## Lu₅Si₃/CdZnTe₂ (110) stack
ML-r2SCAN with HSE06 band edges results
remark: this method failed a lab check
barrier height ΦBn: 0.28 eV

## Rb₄NaLiP₂(100) (Cmcm, #63)
ML-r2SCAN results
ionization potential (IP): 1.71 eV

## ScNiBi (F-43m, #216), H interstitial
ML-HSE06 results
remark: further charges may be stable
ε(0/−) − Ev: 0.15 eV

## TiAlN₂ (001) [rock salt (100)]/GaTe (20-1)
ML-r2SCAN+rVV10 with HSE06 band edges results
remark: this method failed a lab check
barrier height ΦBn: 0.56 eV

## K₁₅Rb₁₀Na₂Ag₃O₂₀ (P-1, #2)
ML-r2SCAN results
valence-band hole effective mass: 17.5 m0

## In3AlN4 (Pmn21), (010) surface
ML-r2SCAN results
surface energy per unit area: 1.60 J/m^2

## arsenic triselenide (P2₁/c, #14), vanadium on the As site
ML-HSE06 results
remark: further charges may be stable
ε(+/0) − Ev: 0.25 eV

## TiSiBi₄O₁₀ (Cmcm, #63)
ML-HSE06 results
estimated energy gap: 3.35 eV

## Ca2Bi2S5 (Pna21), neutral S vacancy, S-rich
ML-HSE06+D3 results
formation energy: 2.03 eV

## ZnSb (010) deposited on SrF₂ (111), lattice match 2
ML-r2SCAN+rVV10 with HSE06 band edges results
hole barrier from ZnSb into SrF₂: 5.64 eV

## HfTiC2 (P4/mmm), (110) surface
an ML model of the study of adsorption in HSE06+D4 (starting from r2SCAN's structures) results
adsorption energy ΔE_N calculated with HSE06+D4: -0.40 eV

## Pb₃ZrPd₂O₉ (Cm, #8)
ML-r2SCAN results
static dielectric constant: 55.8

## NaLaOsH₆ (F-43m, #216), temperature: 300
ML-r2SCAN results
directionally averaged lattice thermal conductivity κl at 300 K for a monoisotopic composition (Peierls–Boltzmann equation, r2SCAN): 7.1 W m⁻¹ K⁻¹

## Ba₂VO₄ (I-42d, #122)
ML-r2SCAN+U results
ΔEf: -2.95 eV per atom

## amorphous Si74La17Zn9 oxynitride with 48% N
ML-r2SCAN results
remark: a learned potential made the glass
zero-frequency dielectric constant: 10.8

## NiCo3Al2 (P4/mmm), (104) surface
ML-r2SCAN results
vacuum work function: 4.86 eV